Estimates for ideal, clean interfaces

surrogate r2SCAN+rVV10 gives P21/m TaSe3(001) on P213 RuGe(110) (remark: this method failed a lab check: work of separation) an ideal work of separation of 1.02 J/m^2.
surrogate r2SCAN+rVV10 predicts that the Pd₂₀Te₇(112̄0) (R3̄)/TiGe₂(111) (Fddd) interface has an ideal work of separation of 2.34 J/m^2.